formula & space group & case & theory & remark & result \\
\hline
amorphous SiO$_{2}$/HfO$_{2}$ with a mixed-oxide dipole layer (50% Eu, 50% Sn) & - & - & ML-r²SCAN & a learned potential made the glass; this method failed a lab check; the HfO2 is largely crystalline & V$_{t}$ shift -0.243 V \\
Ba$_{3}$NCl$_{3}$ & C2/m, monoclinic & neutral Cl vacancy, chlorine chemical potential at its upper limit & ML-r2SCAN+rVV10 & - & formation enthalpy 4.77 eV \\
NbHf & Pm-3m & neutral Nb vacancy, Nb-rich & ML-r²SCAN & - & formation enthalpy 2.03 eV \\
Zr (0001)/monazite-structured LaPO$_{4}$ (001) stack & - & - & ML-r2SCAN+rVV10 with HSE06 band edges & - & Schottky barrier height for electrons 2.33 eV \\